The numbers that follow are not calculations or measurements: all are machine-learned estimates of what the specified method would give. Some random noise has been added.

The value we adopt for the ML-predicted HSE06 attachment energy (one extra neutral interstitial joining a neutral cluster, positive if bound) of the vacancy-centred Bi3V cluster in diamond-cubic germanium (Fd-3m) with a single N interstitial attached is 1.6 eV.
Within the ML-predicted HSE06 approximation, the binding energy (positive if they attract) (between neutral defects) for the Be–Li complex (Be$_{\mathrm{Si}}$–Li$_{\mathrm{Si}}$) in diamond cubic elemental silicon takes the value 1.99 eV.
Property: association energy (energy released on pairing) for neutral defects; system: interstitial Cu next to interstitial S in diamond cubic Si (Fd-3m); ML-predicted HSE06 value: about 0.6 eV.
For the total cluster binding energy of a monovacancy with one Be and three Mg substituted in its first shell in diamond-cubic germanium (remark: all defects neutral), ML-predicted HSE06 yields 3.94 eV.
The entry for the iron–copper complex (Fe$_{\mathrm{Si}}$–Cu$_{\mathrm{i}}$) in zinc-blende Si$_{0.5}$Ge$_{0.5}$ (ordered alloy structure) records the ML-predicted HSE06 E$_b$ for neutral defects (positive means attraction) as about 1.66 eV.
This section concerns a complex of F in an interstitial position and a substitutional Ti impurity in Si, whose binding energy (positive if they attract) (between neutral defects) in ML-predicted HSE06 is 1.4 eV.
With ML-predicted HSE06, the binding energy (positive if they attract) (between neutral defects) for the titanium-aluminum pair (Ti_Si–Al_i) in Si is about 1.7 eV.
For a system consisting of Bi on Ge's site next to Ru on Ge's site in diamond-cubic Ge (Fd-3m), the ML-predicted HSE06 Eb for neutral defects (energy released on pairing) is 1.1 eV.
We consider a monovacancy with three C and one Te substituted in its first shell in silicon, for which the ML-predicted HSE06 total binding energy (neutral cluster relative to all its separate neutral parts, positive if bound) is about 5.09 eV.
